Surrogate-model predictions

- 4H-SiC [P63mc], B on C's site next to Se on C's site: surrogate HSE06 E_bind for (B_C–Se_C)^+1 formed from B_C^-1 + Se_C^+2 (positive if bound) 1.02 eV
- quartz (SiO2) [P3221], yttrium replacing silicon complexed with hydrogen at an interstitial site (Y_Si–H_i): ML-predicted HSE06 E_bind for Fermi energy at the valence band edge (positive if bound) 0.55 eV
- tetragonal GeO2, arsenic replacing oxygen complexed with beryllium replacing germanium (AsO–BeGe): ML-predicted HSE06 E_bind for Fermi energy at the valence band edge (positive if bound) 4.86 eV
- theta-Al2O3, phosphorus replacing aluminum complexed with copper at an interstitial site (P_Al–Cu_i): estimated HSE06 E_bind for Fermi energy at the conduction band edge (positive if bound) 1.64 eV